Machine-learning estimates, not calculations

Q: What does ML-estimated r²SCAN+rVV10 give for WC-type MoP (10-11) on orthorhombic VB (010)?
A: The W_sep is 5.02 J/m².